| Formula | Symmetry | Method | Cohesive energy of the solid [eV/atom] |
|---|---|---|---|
| SnSrLi<sub>2</sub>O<sub>4</sub> | I-4m2 | ML-r2SCAN | 4.71 |
| OsIn32Ga7P24 | P2 | ML-r2SCAN+rVV10 | 3.38 |
| YLaO<sub>4</sub>H<sub>2</sub> | R3 | ML-r2SCAN+rVV10 | 5.91 |
| MnV<sub>16</sub>W<sub>15</sub> | F-43m | ML-r2SCAN | 6.27 |